Surrogate-model predictions

bixbyite Y2O3, nearest-neighbour pair of the H interstitial and Te at a site normally held by O
functional: estimated HSE06
binding energy evaluated at mid-gap: 0.49 eV

diamond-cubic Ge (space group Fd-3m), substitutional Te on the Ge site paired with Ga at a site normally held by Ge at nearest-neighbour distance
functional: estimated HSE06
binding energy (positive if they attract) (Fermi level at the conduction band's bottom): 0.83 eV

ferroelectric orthorhombic HfO2, S_O-H_i complex
functional: estimated HSE06
binding energy for S_O(+2) + H_i(+1) → S_O–H_i(+3): -0.02 eV

monoclinic Ga2O3, 1NN complex of substitutional W on the Ga site with the Sr_Ga substitutional defect
functional: ML-HSE06
binding energy of the pair in charge state +1: 0.85 eV

wurtzite ZnO, Ge_Zn-Si_Zn pair
functional: ML-HSE06
binding energy for E_F pinned at the valence band's top: -1.81 eV

bulk 2H-MoS2, substitutional Ta on the Mo sublattice paired with W at a Mo site
functional: ML-estimated HSE06
binding energy at E_F = the conduction band's bottom: -0.13 eV

monoclinic ZrO2, N_O-W_Zr complex
functional: ML-HSE06
binding energy for E_F pinned at mid-gap: 1.28 eV

zinc-blende GaP, Cl_i-N_i complex
functional: estimated HSE06
binding energy with pair and constituents neutral: 1.63 eV

theta-Al2O3 (space group C2/m), nearest-neighbor pair of Mg replacing an Al atom and As on the O site
functional: estimated HSE06
binding energy for As_O(-1) + Mg_Al(-1) → As_O–Mg_Al(-2): -0.77 eV

tetragonal SrTiO3, B on Ti's site next to Cd on Sr's site
functional: ML-HSE06
binding energy when E_F lies at the conduction band's bottom: 0.07 eV

silicon, C substituting for Si paired with substitutional Pd on the Si site at nearest-neighbour distance
functional: estimated HSE06
defect-pair binding energy for C_Si(0) + Pd_Si(0) → C_Si–Pd_Si(0): 0.62 eV

rutile SnO2 (space group P42/mnm), Si on the Sn sublattice and the Mg_Sn substitutional defect on neighbouring sites
functional: estimated HSE06
energy lowering upon pairing, Mg_Sn(-1) + Si_Sn(0) → Mg_Sn–Si_Sn(-1): 0.71 eV

4H-SiC (space group P63mc), Be on Si's site next to Sc on C's site
functional: ML-HSE06
fixed-charge binding energy (q = +1): 3.41 eV

HfZrO4 (space group Pc), nearest-neighbor pair of an extra, interstitial K atom and interstitial Cr, an ordered alloy
functional: ML-HSE06
binding energy (positive if they attract) (Cr_i(+1) + K_i(+1) → Cr_i–K_i(+2)): -0.03 eV

wurtzite BeO, first-neighbour pair formed by a single Sb atom replacing Be and the Li-on-Be substitution
functional: surrogate HSE06
complex binding energy with E_F at mid-gap: 0.77 eV

wurtzite AlN (space group P63mc), nearest-neighbour configuration of one Na atom in place of a host Al atom and S occupying one N site
functional: ML-HSE06
binding energy (positive if they attract) (Fermi level at the conduction band's bottom): 1.15 eV